# Machine-learning estimates for possibly hypothetical materials

crystal, symmetry, functional, bulk modulus of elasticity [GPa]
Rh3Pt12Zn, P4/mmm, ML-r2SCAN meta-GGA, 257
Th4Sb2TeSe, P2/m, ML-r2SCAN+rVV10, 85
Ca4Zr4O11, Pm, ML-r2SCAN meta-GGA, 145
Sc2PdAs2, P63mc, ML-r2SCAN meta-GGA, 102
Zn2S3, P-3m1, ML-r2SCAN meta-GGA, 44
Ti4Na5In, Pmmm, ML-r2SCAN meta-GGA, 27
PaSbIr3O11, P-1, ML-r2SCAN meta-GGA, 207
C4H6La6O3, C2/c, ML-r2SCAN+rVV10, 73